Machine-learning estimates, not calculations

Q: What does ML-estimated r2SCAN+rVV10 give for rhombohedral Ni₃S₂ (011̄2) on a cubic Ag (100) substrate?
A: The ideal work of separation is 1.9 J/m^2.